ML-estimated elastic constant C33 of Co0.29Sr0.71O2 is 141 GPa at RT.